# Learned estimates of DFT results (not simulated directly)

| Compound | Symmetry | Case | Functional | Migration energy ΔE_m [eV] |
|---|---|---|---|---|
| zinc tantalum oxide ZnTa2O5 | Cmcm | migration of the O interstitial, ion charge: 2, path: the easiest | ML-r2SCAN on a learned potential's paths | 0.9 |
| magnesium zinc oxide MgZnO2 | P-4m2 | migration of the Mg interstitial, ion charge: 2, path: the easiest | ML-HSE06 on a learned potential's paths | 1.1 |
| Sc3B4 | Immm | Sc migration by the vacancy mechanism, path: the easiest | ML-r2SCAN on a learned potential's paths | 1.8 |
| K3Sn(HF2)F6 | C2/c | F migration by the interstitial mechanism, charge: -1, path: the easiest | ML-HSE06 on a learned potential's paths | 0.3 |
| Ga2SbP | P-4m2 | migration of the P interstitial, path: the easiest | ML-r2SCAN+rVV10 on a learned potential's paths | 0.8 |
| yttrium bismuth oxide Y3BiO6 | R-3 | vacancy-mediated O self-diffusion, ion charge: -2, path: the easiest | ML-r2SCAN on a learned potential's paths | 1.0 |
| La22TlSi9Ni6 | Cmcm | Si migration by the interstitial mechanism, path: the easiest | ML-r2SCAN on a learned potential's paths | 1.1 |
| LiBSeS | R3 | Li migration by the interstitial mechanism, charge: 3, path: the easiest | ML-r2SCAN+rVV10 on a learned potential's paths | 0.2 |
| calcium zirconium tin oxide Ca2ZrSnO6 | I4mm | migration of the Ca interstitial, ion charge: 2, path: the easiest | ML-r2SCAN on a learned potential's paths | 0.6 |
| RaYScCu4S6 | Cmcm | migration of the Cu interstitial, ion charge: 1, path: the easiest | ML-HSE06 on a learned potential's paths | 0.3 |
| sodium lanthanum oxide Na2La2O7 | Imma | vacancy-mediated Na self-diffusion, ion charge: 2, path: the easiest | ML-HSE06 on a learned potential's paths | 0.7 |
| MgTa2O6 | Pbcn | Mg migration by the vacancy mechanism, charge: 2, path: the easiest | ML-r2SCAN on a learned potential's paths | 1.8 |
| La5CuBi3 | P63/mcm | La migration by the vacancy mechanism, path: the easiest | ML-r2SCAN+rVV10 on a learned potential's paths | 0.9 |
| barium iron sulfide Ba2Fe6S13 | C2/m | migration of the Ba interstitial, ion charge: 2, path: the easiest | ML-HSE06 on a learned potential's paths | 1.4 |
| ScZr2S | P42/n | S migration by the vacancy mechanism, path: the easiest | ML-r2SCAN on a learned potential's paths | 2.3 |
| radium strontium titanium oxide Ra7SrTi8O24 | I4mm | vacancy-mediated O self-diffusion, ion charge: -2, path: the easiest | ML-HSE06 on a learned potential's paths | 0.6 |